crystal; symmetry; system; theory; surface energy [J/m²]
Cr3Pd13; #38; (001) facet; ML-r2SCAN+rVV10; 1.97
TaMnGa3Ir4Pt12; #139; (116) facet; ML-r²SCAN; 1.99
GaBiO; #166; (10-11) facet; ML-r²SCAN; 0.30
ReZr; #187; (0001) facet; ML-r²SCAN; 2.32
Ag2SrCaBr6; P21/c; (001) surface; ML-r²SCAN; 0.20
chalcopyrite BeGeP2; -; (001) facet; ML-r2SCAN+rVV10; 1.39
Ba15CuO4F24; #8; (20-3) facet; ML-r²SCAN; 0.41
Co2NiGa3; I4/mmm; (118) surface; ML-r²SCAN; 1.71
CaFeIn2Sn; #107; (112) facet; ML-r²SCAN; 0.66
SrZr4N6; #63; (130) facet; ML-r²SCAN; 1.31
ErPdZn; P-62m; (21-30) surface; ML-r²SCAN; 1.33
Sc2NiAs2; #194; (10-10) facet; ML-r²SCAN; 1.30
MnRh2Mg; #139; (100) facet; ML-r²SCAN; 1.92
NH4F·NH3; #29; (010) facet; ML-r²SCAN; 0.16
Zn3Sc2Te6; #146; (10-17) facet; ML-r2SCAN+rVV10; 0.48
Ti5CN3; P4/ncc; (001) surface; ML-r²SCAN; 1.72